Estimates, from a fitted model

For each compound: ML-estimated maximum zone-centre phonon frequency [cm-1]; ML-estimated melting point [K]; ML-estimated formation enthalpy [eV atom⁻¹]
NbYSr2Se6, 261 1532 -1.72
Ge0.9P0.1, 366 841 -0.03
Ti1.0104Hf0.0097Si0.8253Ge0.1456P0.0073O4, 1063 1579 -3.10
Si2HgGeS7, 611 992 -0.60
tetragonal NiRb2H4 (I4/mmm), 1925 651 -0.24
CoPSe4, 466 890 -0.28
Pd3Mn2BaO9, 672 1444 -1.46
orthorhombic CrLa2S6 (Pca21), 430 1562 -1.64
H8NaS7Y, 2282 560 -0.63
Ag2Re3DyN8, 861 1457 -0.13
LiBr0.35Cl0.65, 227 822 -2.02
La0.6Ce0.4FeAsO, 465 1799 -1.96
SnAlBaH, 1150 1030 -0.56
Ru12Li, 302 2144 0.02
tetragonal Y2SmBrO4 (P4/mmm), 600 2166 -3.65
HW3, 756 2310 0.06
NdBiS2Te, 257 1331 -1.21
Mn0.98Cr0.02H4CSeN, 2844 666 -0.30
orthorhombic Eu2IAs2 (Cmcm), 201 1438 -1.44
Cr12BaO19, 686 2281 -2.42
Mg2Nb1.02P0.98O7, 1167 1620 -2.93
Tc2Cs3ClO12, 1052 690 -1.36
Co5Ca2LiSe2O16, 872 1274 -1.63
TlKS5, 461 622 -0.45